Estimates, from a fitted model

The ML-estimated linear coefficient of thermal expansion of Mn0.5Sr0.5O (manganese strontium oxide) is 14.1 10⁻⁶/K at ambient temperature.
The ML-estimated forbidden gap of Rb2ZnBr0.2Cl3.8 is 6.24 electron volts at ambient temperature.